Surrogate-model predictions

ML-predicted r²SCAN+rVV10 gives Al (110)/Zr3O (10-11) an interfacial work of separation of 3.11 J/m2.

ML-predicted r²SCAN+rVV10 predicts that LaRu2 (100)/NiB (110) has an interfacial work of separation of 3.96 J/m2.

ML-predicted r²SCAN+rVV10 gives LuMg (100)/SmRh (100) an interfacial work of separation of 3.93 J/m2.

ML-predicted r²SCAN+rVV10 predicts that Ir (001) in contact with B-terminated aluminium diboride-type TiB2 (0001) (remark: this method has passed no lab check, and failed one on pairs that react) has an interfacial work of separation of 5.46 J/m2.